Estimated by a model fitted to DFT

ML-estimated r2SCAN+rVV10 gives InTe(100) on a NbSe₂(0001) substrate a W_sep of 0.5 J/m².
ML-estimated r2SCAN+rVV10 predicts that I4/mmm In(110) on P-62m Pd2Ge(10-10) has a W_sep of 2.5 J/m².